Approximate values: calculated results with some random noise added.

The approximate PBE0 binding energy for Sb_Sn[+1] + Sb_Sn[+1] ⇌ (Sb_Sn–Sb_Sn)[+2] (positive means attraction) for the Sb_Sn-Sb_Sn associate in tetragonal rutile SnO2 is -0.53 eV.
Estimated CBO (Ga2O3 relative to AlGa3N4) for rhombohedral Ga2O3(01-12) on monoclinic AlGa3N4(010) [wurtzite (11-20)] (approximate r²SCAN+rVV10 with HSE06 band edges): about -0.41 eV.
Question: For P for Si in plane 1 (site 1, with 2 Ti, 1 Ge and 3 Si as neighbours) at a contact of amorphous Ti0.50(Si,Ge)0.50 on Si0.5Ge0.5, sample 4, what is the change in n-type Schottky barrier height in approximate r²SCAN (Ansatz, unrelaxed, cells: 4)? Answer: about -0.11 eV.
In approximate r²SCAN, the partition energy in AlN relative to GaN associated with Al- or Ga-site Sn at the AlN-on-GaN(0001) interface (2.85×10¹⁴ per cm²) is 0.5 eV.
For the C_P-V_P associate in InP, approximate HSE06 gives the (+2/0) transition level above the valence band as 1.00 eV.
As for the Y_Hf-Zr_Hf associate in o-HfO2 (Pca21), the binding energy for neutral defects (positive means attraction) with approximate HSE06 comes out at about 0.10 eV.
According to approximate r²SCAN (VASP, relaxed), the segregation energy E_seg from the bulk for the Sb-for-Si substitution in layer 1 of a-Pt0.50Si0.50/Si interface sample 1 (site 4, NN: 1 Pt + 3 Si) equals -0.99 eV.
For an amorphous Ti0.50Si0.50 contact on Si (sample 9) with Ga in place of the Si atom at site 5 in the film (adjacent to 7 Ti and 1 Si), approximate HSE06 (VASP, unrelaxed) gives the change in n-type Schottky barrier height as 0.0 eV.
The entry for hexagonal Ru(0001) on top of rhombohedral Sr3P2O8(0001) (remark: this method failed a lab check: work of separation) records the approximate r²SCAN+rVV10 work of separation (WoS) as about 0.91 J m-2.
Checked the approximate r²SCAN+rVV10 with HSE06 band edges CBO (MgI2 relative to InSe) for MgI2/InSe bilayer and got 1.32 eV.
Modelling diffusion of the N_O-V_O complex in polar orthorhombic HfO2 (q = +1) with approximate r²SCAN, one finds that the max. ETS over solute jumps is about 1.14 eV.
Applied to the point defect C_O in monoclinic HfO2 (P21/c), approximate PBE0 gives the (+4/+3) transition level above the valence band as 2.74 eV.
For the barrier to long-range migration in three dimensions for migration of the fluorine interstitial in tetragonal ZrO2 (q = -1) (remark: With this defect the whole of the smaller supercell can distort from the tetragonal structure, and fall in r2SCAN by 0.4 eV), the approximate r²SCAN value is 0.85 eV.
The approximate r²SCAN with HSE06 band edges value of the p-type SBH for the Sc3CoC4/ZnTe(110) contact (remark: this method failed its lab check) is 2.1 eV.
Question: For trigonal Ag2F(10-10) on top of cubic ZrOS(100) (remark: this method failed a lab check: work of separation), what is the work of separation (WoS) in approximate r²SCAN+rVV10? Answer: about 2.30 J m-2.
If approximate r²SCAN is used for the C_O-La_Zr associate in baddeleyite (ZrO2), the resulting lowest energy found at a separation of 4.47 Å relative to the nearest-neighbor pair (charge state -3) is about -0.66 eV.
Note that the approximate HSE06 + spin-orbit coupling CBO (Ge relative to ZnSe0.875Te0.125) for the interface of ZnTe0.125Se0.875 with Ge, strained to Ge (110) (remark: this method failed a lab check: barrier for electrons) is -0.1 eV.
